These calculated values have been blurred a little, so none is exact.

Property: conduction band offset of Al0.375Ga0.625As0.9375Sb0.0625 with respect to In0.1875Ga0.8125As; system: a Ga0.8125In0.1875As/Al0.375Ga0.625As0.9375Sb0.0625 heterostructure (substrate: GaAs(001)); approximate HSE06 with spin–orbit coupling value: 0.31 eV.
Approximate DFT-HSE06 puts the trap depth Ec − Et (3-/-) for a complex of a Si-on-N antisite defect and Ge on the Si site in beta-Si3N4 (remark: some electrons of Ge_Si–Si_N(-3) may be the host's own; Ge_Si–Si_N can rearrange into a lower defect) at about 0.62 eV.
In approximate HSE06 with spin–orbit coupling, the segregation energy with respect to a bulk site associated with In substituting for Si in atomic layer 2 (site 4, coordinated by 1 Ni, 2 Ge and 2 Si) in sample 4 of an amorphous Ni0.50(Si,Ge)0.50 contact on Si0.5Ge0.5 is -1.10 eV.
With exchange and correlation described by approximate DFT-HSE06, the three-dimensional migration energy for Ga migration by the interstitial mechanism in ZnSe (F-43m, zinc-blende, charge +3) is 2.2 eV.
As for a complex of interstitial F and Sc on the Hf site in monoclinic HfO2 (remark: Sc_Hf–F_i(0) can rearrange into a lower defect; the host may rearrange around Sc_Hf–F_i(0); the host may rearrange around Sc_Hf–F_i(-1); Sc_Hf–F_i can rearrange into a lower defect), the trap level Et − Ev (-/0) with approximate PBE0 comes out at about 2.3 eV.
If you need the valence band offset of Tl2PtCl6 with respect to ZrO2 for Fm-3m Tl2PtCl6(100) on P21/c ZrO2(11-1), approximate r2SCAN+rVV10 with HSE06 band edges gives 1.40 eV.
In the case of the cubic LuMg(110)/hexagonal lithium phosphide (0001) interface (remark: this method failed a lab check: a barrier's change between two metals on one substrate), the hole barrier height from approximate r2SCAN+rVV10 with HSE06 band edges is 1.5 eV.
With the approximate r2SCAN+rVV10 with HSE06 band edges functional, the valence band offset of ScOBr with respect to LaOCl for LaOCl on ScOBr (remark: this method failed a lab check: barrier for holes) works out to about -0.45 eV.
Within the approximate DFT-r2SCAN approximation, the pairing energy for In_{Si}′ + Co_{i}^{•} -> (In_{Si}-Co_{i})^{×} (positive if bound) for a complex of interstitial Co and a substitutional In atom in diamond cubic Si (Fd-3m, cubic) takes the value 0.6 eV.
Checked the approximate r2SCAN+rVV10 work of adhesion W_adh for rigid separation for tantalum nitride (100)/1L-ZrNCl and got 1.4 J/m^2.
With approximate PBE0, the trap level Et − Ev (3-/2-) for a complex of interstitial H and Ti on the Hf site in HfO2 (Pca2_1, orthorhombic) is 6.10 eV.
The pairing energy for Fermi level at the conduction band minimum (positive if bound) that approximate DFT-HSE06 assigns to a complex of F on the O site and F on the O site in anatase TiO2 is about -0.14 eV.
The predicted intergranular segregation free energy for scandium in titanium at 450 K, using approximate DFT-r2SCAN, is about -0.28 eV.
For a system consisting of Ag on Zn's site next to Sn on Zn's site in wurtzite ZnO (P63mc), the approximate DFT-HSE06 pairing energy for Ag_{Zn}′ + Sn_{Zn}^{••} -> (Ag_{Zn}-Sn_{Zn})^{•} (positive if bound) is 1.0 eV.
The pairing energy for neutral pair from neutral constituents (positive if bound) that approximate DFT-HSE06 assigns to a complex of B on the Si site and B on the Si site in beta-Si3N4 (remark: the host may rearrange around B_Si–B_Si(0)) is about 1.09 eV.
